non-crystalline 62.1SiO2–24.2Y2O3–13.7GeO2 (mol%) by ML-r2SCAN (remark: a learned potential made the glass) → static dielectric constant 9
non-crystalline As29Se32Te39 by ML-r2SCAN (remark: a learned potential made the glass) → static dielectric constant 20
non-crystalline 71.3SiO2–22.3GeO2–6.4La2O3 (mol%) by ML-r2SCAN (remark: a learned potential made the glass) → static dielectric constant 6.1
amorphous Al57Ta34Hf9 oxide by ML-r2SCAN (remark: a learned potential made the glass) → static dielectric constant 13
amorphous Ge42Ga34Zn16Si8 oxide by ML-r2SCAN (remark: a learned potential made the glass) → static dielectric constant 9
amorphous As52Ge20S20Se8 by ML-r2SCAN (remark: a learned potential made the glass) → static dielectric constant 13
amorphous Sb21Te37Se35S7 by ML-r2SCAN (remark: a learned potential made the glass) → static dielectric constant 31
non-crystalline Sb47S20Se33 by ML-r2SCAN (remark: a learned potential made the glass) → static dielectric constant 27
amorphous Sn70Mg23Zr7 oxide by ML-r2SCAN (remark: a learned potential made the glass) → static dielectric constant 14
non-crystalline Hf0.58Al0.24Si0.18O1.611N0.179 by ML-r2SCAN (remark: a learned potential made the glass) → static dielectric constant 14
non-crystalline Si0.73Mg0.27O0.611N0.746 by ML-r2SCAN (remark: a learned potential made the glass) → static dielectric constant 8
non-crystalline 62.9La2O3–27.6TiO2–9.5Lu2O3 (mol%) by ML-r2SCAN (remark: a learned potential made the glass) → static dielectric constant 24
non-crystalline 83Ga2O3–17Al2O3 (mol%) by ML-r2SCAN (remark: a learned potential made the glass) → static dielectric constant 11
non-crystalline Y47N53 (2.188 g/cc) by ML-r2SCAN (remark: a learned potential made the glass) → static dielectric constant 18
non-crystalline Al20As80 by ML-r2SCAN (remark: a learned potential made the glass) → static dielectric constant 14
non-crystalline 59SiO2–31.7ZrO2–6Na2O–3.3P2O5 (mol%) by ML-r2SCAN (remark: a learned potential made the glass) → static dielectric constant 8